ML-HSE06 hybrid DFT gives Al on Te's site in OsTe2 (Pnnm) (remark: further charges may be stable) a (0/-1) charge transition level above the VBM of 0.09 eV.